Estimated by a model fitted to DFT

According to ML-predicted r2SCAN+rVV10, a cubic V₃Si(110)/cubic CeO₂(110) stack (remark: this method failed a lab check: work of separation) has an interfacial work of separation of 3.46 J m-2. According to ML-predicted r2SCAN+rVV10, an orthorhombic In₄Se₃(010)/tetragonal Ba₂SnO₄(001) stack has an interfacial work of separation of 0.4 J m-2. At the ML-predicted r2SCAN+rVV10 level, a cubic TaN(100)/cubic Rb₂PtCl₆(100) stack (remark: this method failed a lab check: work of separation) shows an interfacial work of separation of 0.45 J m-2. At the ML-predicted r2SCAN+rVV10 level, a cubic Fe₃O₄(100)/hexagonal WC(101̄0) stack shows an interfacial work of separation of 3.15 J m-2. At the ML-predicted r2SCAN+rVV10 level, a hexagonal ScB₂(0001)/rhombohedral Y₆WO₁₂(112̄0) stack (remark: this method failed a lab check: work of separation) shows an interfacial work of separation of 1.59 J m-2. At the ML-predicted r2SCAN+rVV10 level, a tetragonal LaOF(001)/spinel Co₃O₄(100) stack shows an interfacial work of separation of 1.86 J m-2. According to ML-predicted r2SCAN+rVV10, Im-3m W(110) on Fm-3m Ba2MgWO6(100) (remark: this method failed a lab check: work of separation) has an interfacial work of separation of 2.11 J m-2. According to ML-predicted r2SCAN+rVV10, P6/mmm TaB2(10-12) on Im-3m W(100) has an interfacial work of separation of 6.4 J m-2.